Surrogate-model predictions

formula; system; method; result
GaAs; interstitial Bi atom [+3], zinc-blende; ML-HSE06; kinetic barrier to long-range diffusion 1.55 eV
wurtzite GaN; Hf on Ga's site next to interstitial N; ML-estimated HSE06; binding energy (positive if they attract) (Hf_Ga(+1) + N_i(-1) → Hf_Ga–N_i(0)) 1.47 eV
α-quartz SiO2; S on the O sublattice directly beside substitutional Sr on the Si site; estimated HSE06; binding energy, neutral complex from neutral partners 3.63 eV
zinc-blende ZnSe; diffusing As interstitials [-1]; surrogate r2SCAN; activation energy for migration 0.69 eV